Surrogate-model predictions

formula & space group & case & method & remark & transition level above valence band (+2/+1) [eV] \\
\hline
β-Ga$_2$O$_3$ & C2/m, monoclinic & Zr$_\text{Ga}$–C$_\text{i}$ complex & ML-predicted hybrid DFT (HSE06) & shallow levels aren't counted & 2.73 \\